Throughout this document, values are a machine-learned model's estimates of what the named functional would produce, not calculations or measurements. Some random noise has been added.

Applied to the Au (001)/ZnF2 (110) junction incorporating boron at 2/3 monolayer coverage (remark: this method failed a lab check: a work of adhesion's change between two substrates), ML-r2SCAN+rVV10 gives the interfacial work of separation (both surfaces relaxed, impurity retained by the one that binds it more strongly) as 0.42 J/m².
Using ML-HSE06, we find that the pairing energy (neutral pair from neutral constituents, positive means attraction) for the complex formed by an interstitial boron atom and a selenium substitutional in Ge (germanium) is 2.37 eV.
Checked the ML-HSE06 binding energy (positive if they attract) (between neutral defects) for Nb on Si's site next to interstitial Ni in diamond cubic Si (Fd-3m) and got 1.0 eV.
Question: For Ti-terminated TiB2 (0001) covered first with 7.0 atoms/nm² of hydrogen and then with Cu (111) (remark: this method has passed no lab check, and failed one on pairs that react), what is the film-substrate work of separation (including relaxation, with the impurity remaining on the surface where it is more stable) in ML-r2SCAN+rVV10? Answer: 2.90 J/m².
Note on a Cl-for-O substitution neighboring Li at an interstitial site in cubic Sc2O3: binding energy Eb (positive means attraction) for neutral pair from neutral constituents with ML-HSE06 is about -0.3 eV.
